PuY2Tl3Se6 (C2/m, monoclinic), point defect Vac_Pu by ML-r2SCAN with HSE06 band edges (remark: further charges may be stable) -> trap level Et − Ev (0/-) 0.16 eV
α-W2HfO8, point defect Al_Hf by ML-DFT-HSE06 (remark: further charges may be stable) -> trap level Et − Ev (0/-) 1.38 eV
HfNa8Sb4 (Fd-3m, cubic), point defect Te_Sb by ML-DFT-HSE06 (remark: further charges may be stable) -> trap level Et − Ev (0/-) 1.86 eV
Nb2LiNaSe4 (P-3m1, trigonal), point defect Vac_Na by ML-r2SCAN with HSE06 band edges (remark: further charges may be stable) -> trap level Et − Ev (0/-) 0.01 eV
ZnSe (P63mc, hexagonal), point defect Li_Zn by ML-DFT-HSE06 (remark: further charges may be stable) -> trap level Et − Ev (0/-) 0.09 eV
HgIn4P4S (R3m), Ni on In's site by ML-r2SCAN+rVV10 with HSE06 band edges (remark: further charges may be stable) -> trap level Et − Ev (0/-) 0.51 eV
CsSi (I41/acd, tetragonal), point defect Si_i by ML-DFT-HSE06 (remark: further charges may be stable) -> trap level Et − Ev (0/-) 1.38 eV
SnTe3O8 (Ia-3, cubic), point defect N_Te by ML-r2SCAN with HSE06 band edges (remark: further charges may be stable) -> trap level Et − Ev (0/-) 1.79 eV
CaB12H12 (C2/c, monoclinic), point defect Vac_H by ML-DFT-HSE06 (remark: further charges may be stable) -> trap level Et − Ev (0/-) 5.05 eV
SbOCl (Pmmn, orthorhombic), point defect O_Cl by ML-r2SCAN+rVV10 with HSE06 band edges (remark: further charges may be stable) -> trap level Et − Ev (0/-) 0.55 eV
SrN2O6 (Pa-3, cubic), point defect Li_Sr by ML-r2SCAN with HSE06 band edges (remark: further charges may be stable) -> trap level Et − Ev (0/-) 2.16 eV
Al2MgGeAs4 (Pmn21, orthorhombic), point defect Vac_Ge by ML-r2SCAN with HSE06 band edges (remark: further charges may be stable) -> trap level Et − Ev (0/-) 1.26 eV
Mg2BaSb2 (P-3m1, trigonal), point defect Ag_Mg by ML-r2SCAN+rVV10 with HSE06 band edges (remark: further charges may be stable) -> trap level Et − Ev (0/-) 0.08 eV
Ta2NaRbO6 (I4/m, tetragonal), point defect O_i by ML-r2SCAN with HSE06 band edges (remark: further charges may be stable) -> trap level Et − Ev (0/-) 2.41 eV
Si2Se3S (C2, monoclinic), point defect As_S by ML-r2SCAN with HSE06 band edges (remark: further charges may be stable) -> trap level Et − Ev (0/-) 1.76 eV
RbH2PO3 (P21/c, monoclinic), point defect Cl_O by ML-r2SCAN with HSE06 band edges (remark: further charges may be stable) -> trap level Et − Ev (0/-) 4.49 eV